Properties predicted by machine learning for real and hypothetical materials.

With ML-HSE06 hybrid DFT, we obtain for a F substitutional on Te in BaTe (barium monotelluride) (space group Fm$\bar{3}$m, cubic) (remark: further charges may be stable) a charge-state transition level (1+/0) referenced to the VBM of 2.28 eV.

With ML-HSE06 hybrid DFT, we obtain for interstitial V in Zn3(VO4)2 (space group P21/c) (remark: further charges may be stable) a charge-state transition level (1+/0) referenced to the VBM of 3.42 eV.

Calculations on an Al substitutional on Zn in Zn$_2$TeS (space group Cm, monoclinic) with ML-HSE06 hybrid DFT (remark: further charges may be stable) yield a charge-state transition level (1+/0) referenced to the VBM of 2.10 eV.

Calculations on a Pr substitutional on Cd in CdIn$_2$SiAs$_4$ (space group I$\bar{4}$2m, tetragonal) with ML-r2SCAN+rVV10 with HSE06 band edges (remark: further charges may be stable; 4f levels left out) yield a charge-state transition level (1+/0) referenced to the VBM of 0.96 eV.

Calculations on antisite N on the Ni sublattice in NiSiN$_2$ (space group Pna2$_1$, orthorhombic) with ML-DD-RSH-CAM (remark: further charges may be stable) yield a charge-state transition level (1+/0) referenced to the VBM of 1.44 eV.

With ML-HSE06 hybrid DFT, we obtain for an As-site vacancy in CdSiAsP (space group I2$_1$2$_1$2$_1$, orthorhombic) (remark: further charges may be stable) a charge-state transition level (1+/0) referenced to the VBM of 0.58 eV.

With ML-r2SCAN with HSE06 band edges, we obtain for antisite N on the Ca sublattice in SrCa$_2$N$_2$ (space group Pbcn, orthorhombic) (remark: further charges may be stable) a charge-state transition level (1+/0) referenced to the VBM of 1.11 eV.

Calculations on F on O's site in Ca4Bi2O (space group I4/mmm) with ML-r2SCAN+rVV10 with HSE06 band edges (remark: further charges may be stable) yield a charge-state transition level (1+/0) referenced to the VBM of 1.36 eV.